These calculated values have been blurred a little, so none is exact

approximate DFT-r2SCAN gives interstitial F (F_i) diffusion in bulk 2H-WSe2 (q=-1) (remark: r2SCAN's barrier changed by -0.10 eV from the smaller supercell to the larger, so it may not be converged in the cell's size) an E_mig within the (0 0 1) plane of 1.26 eV.

approximate DFT-r2SCAN gives interstitial Au (Au_i) diffusion in cuprite Cu2O (q=-1) (remark: The lowest form's or the saddle's largest moves, in the smaller cell and then in HSE06, add up to over 0.8 Å, so HSE06's value is less sure) a 3D migration barrier of 0.32 eV.

approximate DFT-r2SCAN predicts that interstitial Sn (Sn_i) diffusion in rhombohedral LaAlO3 (q=0) (remark: r2SCAN's barrier changed by -0.60 eV from the smaller supercell to the larger, so it may not be converged in the cell's size) has a 3D migration barrier of 1.82 eV.

approximate DFT-HSE06 gives vacancy-assisted diffusion of substitutional N on O sites in rhombohedral LiTaO3 (q=+1) an E_mig within the (0 0 1) plane of 2.11 eV.

approximate DFT-r2SCAN gives vacancy-assisted diffusion of substitutional Sn on Zr sites in rock-salt ZrN a 3D migration barrier of 3.72 eV.

approximate DFT-r2SCAN gives Zr migration by the interstitial mechanism in InGaAs2 (space group P-4m2) (ordered zinc-blende, charge +2) an E_mig within the (0 0 1) plane of 1.1 eV.

approximate DFT-HSE06 gives vacancy-assisted diffusion of substitutional Y on Ga sites in zinc-blende GaAs (q=-3) a 3D migration barrier of 2.61 eV.

approximate DFT-r2SCAN gives interstitial Na (Na_i) diffusion in anatase TiO2 (q=+1) a 3D migration barrier of 0.33 eV.

approximate DFT-HSE06 predicts that interstitial Cl (Cl_i) diffusion in bulk 2H-MoS2 (q=+1) has an E_mig within the (0 0 1) plane of 0.25 eV.

approximate DFT-HSE06 predicts that interstitial Pd (Pd_i) diffusion in 3C-SiC (q=0) has a 3D migration barrier of 1.79 eV.

approximate DFT-r2SCAN predicts that vacancy-assisted diffusion of substitutional Ni on Ta sites in WC-type TaN has an E_mig within the (0 0 1) plane of 2.66 eV.

approximate DFT-r2SCAN gives interstitial Li (Li_i) diffusion in zinc-blende InP (q=+1) a 3D migration barrier of 0.82 eV.

approximate DFT-HSE06 predicts that vacancy-assisted diffusion of substitutional P on Te sites in zinc-blende CdTe (q=+1) has a 3D migration barrier of 1.97 eV.

approximate DFT-r2SCAN gives interstitial Sb (Sb_i) diffusion in zinc-blende ZnTe (q=+1) a 3D migration barrier of 0.46 eV.

approximate DFT-r2SCAN predicts that Au migration by the interstitial mechanism in In2O3 (space group Ia-3) (bixbyite, charge +1) has a 3D migration barrier of 0.63 eV.

approximate DFT-r2SCAN gives interstitial C (C_i) diffusion in rock-salt TiN a 3D migration barrier of 1.68 eV.